# ML estimates (not simulated directly)

We ran ML-r²SCAN on a Ti$_3$N gate electrode on a-SiO$_2$ (remark: a learned potential made the glass) and found that its unrelaxed work of separation is 2.79 J/m².
We ran ML-r²SCAN on monoclinic Sr$_5$Ag$_4$SnC$_2$O$_{12}$ (space group P2/m) and found that its electronic part of the relative permittivity (ε$_{el}$) is 4.22.
We ran ML-r²SCAN on tetragonal Ge$_2$CoAl (space group P4mm) and found that its shear modulus is 55 GPa.
When TiO$_2$–BaO–MgO glass (69 mol% TiO$_2$, 18 mol% BaO, 13 mol% MgO) is calculated with ML-r2SCAN+rVV10 (remark: a learned potential made the glass), the modulus of elasticity in tension is 95 GPa.
We ran ML-r²SCAN on tetragonal NaH$_4$Cl$_5$ (space group I4mm) and found that its E$_{form}$ is -0.84 eV atom⁻¹.
We ran ML-PBEsol on hexagonal YCuIn (space group P$\bar{6}$2m) and found that its bulk resistivity at room temperature is 25.9 micro-ohm cm.
We ran ML-r2SCAN+rVV10 on monoclinic ordered HfSe$_{1.5}$S$_{1.5}$ (space group Pm) and found that its predicted energy gap is 0.74 eV.
We ran ML-r²SCAN on monoclinic CaCo$_2$GeO$_6$ (space group C2/m) and found that its electronic part of the relative permittivity at the r²SCAN level is 4.56.
When monoclinic Sr$_5$Mn$_2$As$_2$Au$_2$S$_{14}$ (space group P2$_1$/c) (at 300 K) is calculated with ML-r²SCAN, the isotopically pure lattice thermal conductivity is 0.62 W m⁻¹ K⁻¹.
We ran ML-HSE06 on In on Mn's site in MnZr2O6 (space group Cm) (remark: further charges may be stable) and found that its charge-state transition level (0/-) referenced to the VBM is 0.70 eV.
We ran ML-r²SCAN on a crystalline Ta$_3$IrN$_4$ gate electrode on a-ZrO$_2$ (remark: a learned potential made the glass) and found that its unrelaxed work of separation is 1.57 J/m².
We ran ML-r2SCAN+rVV10 on a neutral Al vacancy in RaAl3Ga3Sb6As8 (space group P21/c) (Al-rich) and found that its E$_{form}$ is 2.88 eV.
When cubic Si$_4$MgFe$_3$O$_{12}$ (space group Im$\bar{3}$m) is calculated with ML-r²SCAN, the predicted energy gap is 0.99 eV.
When NaTaO3/LaAl0.75In0.25O3 on LaGaO3(001) is calculated with an ML model of a dielectric-dependent hybrid+SOC (remark: this method failed a lab check), the conduction-band offset (second layer minus the first layer) is 2.12 eV.
We ran ML-r²SCAN on rhombohedral La$_2$Ga$_3$FeGe$_4$ (space group R$\bar{3}$m) and found that its bulk resistivity at room temperature is 75 micro-ohm cm.
We ran ML-r²SCAN on a neutral Zn monovacancy in monoclinic S$_2$Zn$_5$ (space group C2/c) (Zn-rich) and found that its E$_{form}$ is -0.14 eV.
When the (001) facet of monoclinic ZnGa$_2$Se$_4$ (space group P2$_1$/m) (from the bulk band edges) is calculated with ML-HSE06, the ionization energy is 6.08 eV.
When orthorhombic Sr$_2$InAlS$_5$ (space group Cmc2$_1$) is calculated with ML-r²SCAN, the E$_{form}$ is -1.67 eV atom⁻¹.
We ran ML-r²SCAN on HfH2 on CdSe(0001) and found that its interfacial energy is 0.00 J/m².
When a Ga-on-Zn substitution in hexagonal ZnO (space group P6$_3$mc) is calculated with ML-HSE06 (remark: further charges may be stable), the charge-state transition level (+/0) referenced to the VBM is 2.49 eV.
When beryllium in platinum at 600 K is calculated with ML-r²SCAN, the ΔG$_{seg}$ at grain boundaries is -0.39 eV.
When Na19Sm13Bi8O40 (space group P1) is calculated with ML-r2SCAN+rVV10, quasi-harmonic to first order, the average linear CTE at 300 K (r2SCAN) is 5.6 10⁻⁶/K.
We ran ML-r2SCAN+rVV10 on an Y(0001) coating on OsB$_2$(110) (remark: this method failed a lab check) and found that its work of separation W$_{sep}$ is 4.11 J/m².
We ran ML-r²SCAN on rhombohedral Fe$_3$SiSn$_5$Rh$_3$W$_3$ (space group R$\bar{3}$m) and found that its shear modulus is 61 GPa.